Estimates, from a fitted model

Each compound, then its ML-estimated lattice parameter c [Å]
intermetallic Ga₅Pt (I4/mcm) 10.42
CaCuGe₄Se₁₀ (P4/ncc) 15.28
RbLi₀.₉₅K₀.₀₅CdO₂ (I4/mmm) 10.42
zinc copper arsenide (ZnCuAs₂) (P4/nmm) 10.58
K5Cd4Sn5H4S17N (I-4m2) 9.90
cerium gallium germanide (Ce₂GaGe₃) (R3̄m) 13.00
Nb0.04Co0.96 (P63/mmc) 5.09
FePTi (P-62m) 3.710